Estimated by a model fitted to DFT

formula; space group; system; functional; remark; result
wurtzite GaN; -; defect pair of Mg replacing Ga and a vanadium interstitial; ML-predicted HSE06; -; Eb (isolated defects minus complex) for Fermi level in the middle of the gap 1.57 eV
m-HfO2; -; defect pair of Nb replacing Hf and W replacing Hf; ML-predicted HSE06; -; Eb (isolated defects minus complex) for Nb(Hf)^- + W(Hf)^- ⇌ (Nb(Hf)–W(Hf))^2- -0.12 eV
zinc-blende SiC; -; defect pair of a Si vacancy and a Li interstitial; ML-HSE06; shallow levels aren't counted; donor ionization energy (+/0) 1.84 eV
HfZrO4; Pc; defect pair of In replacing Zr and S replacing O, compositionally ordered alloy; ML-HSE06; -; Eb (isolated defects minus complex) for neutral pair from neutral constituents 1.49 eV
alpha-Al2O3; R-3c; C on Al's site next to Cd on Al's site; ML-predicted HSE06; -; Eb (isolated defects minus complex) for C(Al)^0 + Cd(Al)^- ⇌ (C(Al)–Cd(Al))^- 0.53 eV
2H-MoS2; P6_3/mmc; defect pair of C replacing S and K replacing Mo; surrogate HSE06; shallow levels aren't counted; acceptor ionization energy (0/-) 0.57 eV
cubic CdTe; -; defect pair of a Te vacancy and a vanadium interstitial; ML-HSE06; -; Eb (isolated defects minus complex) for Fermi level at the valence band maximum -0.81 eV
Ga2O3; C2/m; migration of the Ge interstitial, β-phase, q = 0; ML-r²SCAN; -; migration barrier 0.53 eV
monoclinic ZrO2; P21/c; Ba on Zr's site next to Sr on Zr's site; ML-estimated HSE06; shallow levels aren't counted; (0/2-) level's depth below the conduction band minimum 3.62 eV
bromellite (BeO); -; defect pair of Br replacing O and Mo replacing Be; ML-estimated HSE06; shallow levels aren't counted; (3+/2+) level relative to the valence band maximum 3.18 eV
bixbyite In2O3; Ia-3; defect pair of Sc replacing In and an In vacancy; surrogate HSE06; -; Eb (isolated defects minus complex) for Sc(In)^0 + V(In)^0 ⇌ (Sc(In)–V(In))^0 0.28 eV
BN; F-43m; Se on N's site next to interstitial Mn; ML-estimated HSE06; -; Eb (isolated defects minus complex) for Se(N)^+ + Mn(i)^0 ⇌ (Se(N)–Mn(i))^+ 0.43 eV
ZnO; P6_3mc; diffusion of the Zr(Zn)-V(Zn) complex, wurtzite, q = 0; ML-r²SCAN; -; migration barrier 1.43 eV
β-Si3N4; -; defect pair of C replacing N and a Fe interstitial; ML-HSE06; shallow levels aren't counted; donor ionization energy (+/0) 3.76 eV
InGaZnO4; P2/m; defect pair of S replacing O and Sb replacing Zn, compositionally ordered alloy; ML-HSE06; shallow levels aren't counted; (5+/3+) level relative to the valence band maximum 0.32 eV
diamond cubic Si; -; defect pair of a Li interstitial and the Si self-interstitial; surrogate HSE06; -; Eb (isolated defects minus complex) for Fermi level at the valence band maximum -0.4 eV